Estimates for ideal, clean interfaces

formula; functional; remark; interface separation energy [J m⁻²]
Fm-3m YH2(111) on Fm-3m NiSi2(111); ML-estimated r²SCAN+rVV10; -; 2.7
film of HfSe2 (0001) on ScPO4 (100); ML-estimated r²SCAN+rVV10; -; 0.2
film of AcH2 (110) on NaErS2 (10-14); ML-estimated r²SCAN+rVV10; this method failed a lab check: work of separation; 1
film of NbP (001) on Mg (10-11); ML-estimated r²SCAN+rVV10; -; 2.8
Fm-3m CaS(100) on Pnma AlO2H(100); ML-estimated r²SCAN+rVV10; -; 0.5
film of ZrW2 (100) on CuSe2 (010); ML-estimated r²SCAN+rVV10; -; 4.2
film of CoSn2 (110) on bcc W (100); ML-estimated r²SCAN+rVV10; -; 4.1
film of BaAg2 (011) on LuRh2 (111); ML-estimated r²SCAN+rVV10; -; 2.3